Surrogate-model predictions

ML-predicted HSE06 hybrid DFT run on monoclinic ZrO2 in P2_1/c, monoclinic, Ga_Zr-Fe_Zr pair (remark: shallow levels aren't counted) finished: transition level ε(0/+1) measured from the VBM = 0.8 eV
surrogate HSE06 hybrid DFT run on cassiterite (SnO2), Si_O-F_O pair finished: E_bind (F_O[+1] + Si_O[+4] → (F_O-Si_O)[+5], positive if bound) = -0.89 eV
estimated HSE06 hybrid DFT run on alpha-quartz SiO2 in P3_221, trigonal, Sc_Si-As_Si pair (remark: shallow levels aren't counted) finished: transition level ε(0/+1) measured from the VBM = 0.56 eV
ML-estimated HSE06 hybrid DFT run on baddeleyite-type HfO2, H_i-Mn_Hf pair (remark: shallow levels aren't counted) finished: transition level ε(-2/-1) measured from the VBM = 4.47 eV
ML-estimated HSE06 hybrid DFT run on sapphire (Al2O3), Li_i-S_O pair (remark: shallow levels aren't counted) finished: transition level ε(+1/+2) measured from the VBM = 1.32 eV
ML-estimated HSE06 hybrid DFT run on 2H-WSe2 in P63/mmc, Li on W's site next to O on Se's site finished: E_bind (Li_W[-1] + O_Se[0] → (Li_W-O_Se)[-1], positive if bound) = 0.86 eV
ML-predicted HSE06 hybrid DFT run on beta-Si3N4 in P63/m, In on Si's site next to Re on Si's site (remark: shallow levels aren't counted) finished: acceptor ionization energy (-1/0) = 3.44 eV
surrogate HSE06 hybrid DFT run on ZB InP, W_In-N_P pair (remark: shallow levels aren't counted) finished: transition level ε(+1/+2) measured from the VBM = 0.46 eV
ML-predicted HSE06 hybrid DFT run on 4H-SiC, Ti_Si-Bi_C pair (remark: shallow levels aren't counted) finished: transition level ε(0/+1) measured from the VBM = 2.37 eV
estimated HSE06 hybrid DFT run on diamond cubic Si, Ni_i-Na_i pair finished: E_bind (Na_i[+1] + Ni_i[0] → (Na_i-Ni_i)[+1], positive if bound) = 0.06 eV
ML-predicted HSE06 hybrid DFT run on wurtzite GaN, N_i-F_N pair finished: E_bind (neutral pair from neutral constituents, positive if bound) = 2.71 eV
estimated r2SCAN meta-GGA run on La2O3 in P-3m1, Cu migration by the interstitial mechanism, hexagonal, charge 0 finished: migration barrier = 0.48 eV
estimated HSE06 hybrid DFT run on cubic BAs in F-43m, cubic, Cu_i-v_B pair (remark: shallow levels aren't counted) finished: transition level ε(-2/-1) measured from the VBM = 0.98 eV
ML-HSE06 hybrid DFT run on α-Ge, Li_i-As_Ge pair finished: E_bind (neutral pair from neutral constituents, positive if bound) = 0.05 eV
ML-estimated HSE06 hybrid DFT run on HfZrO4 in Pc, monoclinic, Mg_Zr-La_Hf pair, ordered alloy finished: E_bind (La_Hf[+1] + Mg_Zr[+1] → (La_Hf-Mg_Zr)[+2], positive if bound) = 1.01 eV
estimated HSE06 hybrid DFT run on cubic ZnS, I_S-Al_Zn pair finished: E_bind (Al_Zn[+1] + I_S[-1] → (Al_Zn-I_S)[0], positive if bound) = 0.78 eV
ML-HSE06 hybrid DFT run on B3 AlAs, v_Al-Ta_Al pair finished: E_bind (Ta_Al[+1] + v_Al[-1] → (Ta_Al-v_Al)[0], positive if bound) = 1.45 eV
estimated HSE06 hybrid DFT run on bromellite (BeO), W_Be-Sr_Be pair (remark: shallow levels aren't counted) finished: acceptor ionization energy (-1/0) = 7.67 eV
surrogate r2SCAN meta-GGA run on bulk 2H-MoS2, diffusion of interstitial vanadium, q = +1 finished: migration barrier = 1.06 eV
ML-estimated HSE06 hybrid DFT run on MgO in Fm-3m, cubic, H_i-Sb_Mg pair (remark: shallow levels aren't counted) finished: transition level ε(+2/+4) measured from the VBM = 2.28 eV
surrogate r2SCAN meta-GGA run on zircon-type HfSiO4, diffusion of interstitial Se, q = +2 finished: migration barrier = 1.05 eV
ML-HSE06 hybrid DFT run on wurtzite ZnO in P63mc, S on O's site next to interstitial C (remark: shallow levels aren't counted) finished: transition level ε(+1/+2) measured from the VBM = 1.24 eV
ML-predicted r2SCAN meta-GGA run on bulk 2H-WS2, diffusion of interstitial Cr, q = +1 finished: migration barrier = 0.96 eV
ML-estimated HSE06 hybrid DFT run on ZrSiO4 in I4_1/amd, tetragonal, Co_i-F_O pair (remark: shallow levels aren't counted) finished: transition level ε(-1/0) measured down from the CBM = 0.65 eV